compound  symmetry  system  functional  remark  result
alpha-NaFeO2-type potassium bismuth sulfide  -  F_S center, at the allowed chemical potentials that minimize its formation energy  ML-r²SCAN+rVV10 with HSE06 band edges  further charges may be stable  defect formation energy with EF halfway between the VBM and CBM 0.28 eV
K2Ca3MnV4O14  #15  La_K center  an ML model of the study of a defect (r²SCAN, against HSE06's band edges)  further charges may be stable  defect formation enthalpy at mid-gap EF under the growth conditions most favourable to the defect 0.77 eV
CaAl2S4  P4/nbm  S vacancy, in the growth that favours it most  ML-r²SCAN+rVV10 with HSE06 band edges  further charges may be stable  defect formation energy with EF halfway between the VBM and CBM 1.78 eV
Be5Te3Se2  I-4m2  Sb on Te's site, in the growth that favours it most  ML-r²SCAN with HSE06 band edges  further charges may be stable  defect formation energy with EF halfway between the VBM and CBM 0.58 eV
Cu2Ga2Te3S  #5  Fe_Cu center  an ML model of the study of a defect (r²SCAN+rVV10, against HSE06's band edges)  further charges may be stable  defect formation enthalpy at mid-gap EF under the growth conditions most favourable to the defect 0.76 eV
monocelsian (barium aluminosilicate)  -  H_i center, at the allowed chemical potentials that minimize its formation energy  ML-r²SCAN with HSE06 band edges  further charges may be stable  defect formation energy with EF halfway between the VBM and CBM 1.14 eV
Ra2SiS4  #62  O_S center, at the allowed chemical potentials that minimize its formation energy  ML-r²SCAN with HSE06 band edges  further charges may be stable  defect formation energy with EF halfway between the VBM and CBM 0.80 eV
MgAl2Se4  #166  Cu_i center, at the allowed chemical potentials that minimize its formation energy  ML-r²SCAN+rVV10 with HSE06 band edges  further charges may be stable  defect formation energy with EF halfway between the VBM and CBM 0.57 eV
CdS (cadmium(II) sulfide)  #216  H_i center  an ML model of the study of a defect (r²SCAN, against HSE06's band edges)  further charges may be stable  defect formation enthalpy at mid-gap EF under the growth conditions most favourable to the defect 1.17 eV
SrGaAlSe4  #125  Ge_Al center, at the allowed chemical potentials that minimize its formation energy  ML-r²SCAN with HSE06 band edges  further charges may be stable  defect formation energy with EF halfway between the VBM and CBM 0.26 eV
W2MoSe6  #187  N_Se center, at the allowed chemical potentials that minimize its formation energy  ML-r²SCAN+rVV10 with HSE06 band edges  further charges may be stable  defect formation energy with EF halfway between the VBM and CBM 1.06 eV
BiScTe3  #160  Yb_Sc center, at the allowed chemical potentials that minimize its formation energy  ML-r²SCAN+rVV10 with HSE06 band edges  further charges may be stable  defect formation energy with EF halfway between the VBM and CBM -0.15 eV
AlTaO4 (aluminium tantalate)  #13  H_i center  an ML model of the study of a defect (r²SCAN, against HSE06's band edges)  further charges may be stable  defect formation enthalpy at mid-gap EF under the growth conditions most favourable to the defect 0.42 eV
Cd3ZnS4  #215  Pr_Cd center, at the allowed chemical potentials that minimize its formation energy  ML-r²SCAN with HSE06 band edges  further charges may be stable  defect formation energy with EF halfway between the VBM and CBM 0.67 eV
YSeF  P21/m  Zr on Y's site, in the growth that favours it most  ML-r²SCAN with HSE06 band edges  further charges may be stable  defect formation energy with EF halfway between the VBM and CBM 0.14 eV
Y2H4S  #166  V_H center, at the allowed chemical potentials that minimize its formation energy  ML-r²SCAN+rVV10 with HSE06 band edges  further charges may be stable  defect formation energy with EF halfway between the VBM and CBM -0.10 eV
Sr2VN3  #15  Ru_V center, at the allowed chemical potentials that minimize its formation energy  ML-r²SCAN with HSE06 band edges  further charges may be stable  defect formation energy with EF halfway between the VBM and CBM 1.39 eV
tetragonal dysprosium niobate  -  H_i center  an ML model of the study of a defect (r²SCAN, against HSE06's band edges)  further charges may be stable  defect formation enthalpy at mid-gap EF under the growth conditions most favourable to the defect 0.96 eV
SiC (silicon carbide)  #186  Co_Si center  an ML model of the study of a defect (r²SCAN, against HSE06's band edges)  further charges may be stable  defect formation enthalpy at mid-gap EF under the growth conditions most favourable to the defect 3.86 eV
Sc2O3  C2/m  F on O's site, in the growth that favours it most  ML-r²SCAN with HSE06 band edges  further charges may be stable  defect formation energy with EF halfway between the VBM and CBM -1.54 eV
W2NCl9  P21/c  interstitial H  an ML model of the study of a defect (r²SCAN+rVV10, against HSE06's band edges, with one trapped carrier's self-interaction removed)  further charges may be stable  defect formation enthalpy at mid-gap EF under the growth conditions most favourable to the defect -0.01 eV
LiTbS2  #166  H_i center  an ML model of the study of a defect (r²SCAN+rVV10, against HSE06's band edges)  further charges may be stable  defect formation enthalpy at mid-gap EF under the growth conditions most favourable to the defect 1.32 eV
Ca6TeS5  #12  Ca_i center, at the allowed chemical potentials that minimize its formation energy  ML-r²SCAN with HSE06 band edges  further charges may be stable  defect formation energy with EF halfway between the VBM and CBM 2.20 eV
CdAs2 (cadmium diarsenide)  #96  N_i center  an ML model of the study of a defect (r²SCAN, against HSE06's band edges)  further charges may be stable  defect formation enthalpy at mid-gap EF under the growth conditions most favourable to the defect 3.24 eV